Estimates for ideal, clean interfaces

At the ML-predicted r2SCAN+rVV10 level, a film of orthorhombic Hf3AlN(001) on fcc Co(111) shows a work of separation W_sep of 3.9 J m⁻².

According to ML-predicted r2SCAN+rVV10, a film of fcc Th(111) on cubic InSb(111)A (remark: this method failed a lab check: work of separation) has a work of separation W_sep of 1.8 J m⁻².

At the ML-predicted r2SCAN+rVV10 level, P42/mnm RuO2(100) on I41/a HfGeO4(112) (remark: this method failed a lab check: work of separation) shows a work of separation W_sep of 1.8 J m⁻².

At the ML-predicted r2SCAN+rVV10 level, a film of cubic Nb3Sn(110) on tetragonal Ir3Si(110) shows a work of separation W_sep of 6.4 J m⁻².